Estimates from a network trained on simulations for possibly hypothetical materials.

Task: estimate the ML-r²SCAN shifted to the HSE06 gap result for La2CaPdO6 (#148).
Answer: threshold energy for direct absorption of 10 per micrometer 4.06 eV

Task: estimate the ML-r²SCAN+U shifted to the HSE06 gap result for Mn3O2F4 (#65).
Answer: threshold energy for direct absorption of 10 per micrometer 2.04 eV

Q: What does ML-r²SCAN shifted to the HSE06 gap give for Gd(SiN2)Cl (#11)?
A: The threshold energy for direct absorption of 10 per micrometer is 5.30 eV.

Task: estimate the ML-r²SCAN+rVV10 shifted to the HSE06 gap result for Cs4Rb6Sr5Cl20 (#1).
Answer: threshold energy for direct absorption of 10 per micrometer 7.21 eV

Task: estimate the ML-r²SCAN shifted to the HSE06 gap result for Ag2Rh2SnO6 (#12).
Answer: threshold energy for direct absorption of 10 per micrometer 3.45 eV

Q: What does ML-r²SCAN shifted to the HSE06 gap give for Sr3Ca9ZrGe3O20 (#2)?
A: The threshold energy for direct absorption of 10 per micrometer is 6.31 eV.

Task: estimate the ML-r²SCAN+U shifted to the HSE06 gap result for Sr2NbCrO6 (#87).
Answer: threshold energy for direct absorption of 10 per micrometer 4.45 eV

Q: What does ML-r²SCAN+U+rVV10 shifted to the HSE06 gap give for Na2CeNpMoCl11 (#111)?
A: The threshold energy for direct absorption of 10 per micrometer is 4.78 eV.

Task: estimate the ML-r²SCAN shifted to the HSE06 gap result for La2TbYIr2F20 (Cmm2).
Answer: threshold energy for direct absorption of 10 per micrometer 4.27 eV

Task: estimate the ML-r²SCAN+rVV10 shifted to the HSE06 gap result for Cs7Rb7Ge2Te9 (#8).
Answer: threshold energy for direct absorption of 10 per micrometer 2.70 eV

Q: What does ML-r²SCAN+rVV10 shifted to the HSE06 gap give for zirconium(II) chloride (#2)?
A: The threshold energy for direct absorption of 10 per micrometer is 1.57 eV.

Q: What does ML-r²SCAN+U shifted to the HSE06 gap give for MgCo2(NbO4)2 (#14)?
A: The threshold energy for direct absorption of 10 per micrometer is 4.62 eV.

Q: What does ML-r²SCAN+rVV10 shifted to the HSE06 gap give for RbSnAs (#12)?
A: The threshold energy for direct absorption of 10 per micrometer is 1.80 eV.

Q: What does ML-r²SCAN shifted to the HSE06 gap give for LiEuMo2O8 (#82)?
A: The threshold energy for direct absorption of 10 per micrometer is 3.52 eV.

Q: What does ML-r²SCAN shifted to the HSE06 gap give for Ag2SbTePdF11 (#59)?
A: The threshold energy for direct absorption of 10 per micrometer is 2.60 eV.

Task: estimate the ML-r²SCAN+rVV10 shifted to the HSE06 gap result for Li2Ca3Cl8 (#64).
Answer: threshold energy for direct absorption of 10 per micrometer 7.57 eV

Task: estimate the ML-r²SCAN shifted to the HSE06 gap+SOC result for Cs3PrBr6 (F-43m).
Answer: threshold energy for direct absorption of 10 per micrometer 5.47 eV

Q: What does ML-r²SCAN shifted to the HSE06 gap give for ZnCd3P2O9 (#1)?
A: The threshold energy for direct absorption of 10 per micrometer is 5.71 eV.

Q: What does ML-r²SCAN+rVV10 shifted to the HSE06 gap give for HgCd2Te3 (#119)?
A: The threshold energy for direct absorption of 10 per micrometer is 2.32 eV.

Q: What does ML-r²SCAN+rVV10 shifted to the HSE06 gap give for C30H16WN6F2 (P-1)?
A: The threshold energy for direct absorption of 10 per micrometer is 1.48 eV.

Q: What does ML-r²SCAN+rVV10 shifted to the HSE06 gap give for RbAgGa2Cl8 (#148)?
A: The threshold energy for direct absorption of 10 per micrometer is 6.19 eV.

Task: estimate the ML-r²SCAN shifted to the HSE06 gap result for AlTiNbO6 (#102).
Answer: threshold energy for direct absorption of 10 per micrometer 4.56 eV

Task: estimate the ML-r²SCAN shifted to the HSE06 gap+SOC result for CaBi2O4 (#8).
Answer: threshold energy for direct absorption of 10 per micrometer 3.22 eV

Task: estimate the ML-r²SCAN+rVV10 shifted to the HSE06 gap result for LiTl3U3Se8 (#166).
Answer: threshold energy for direct absorption of 10 per micrometer 2.42 eV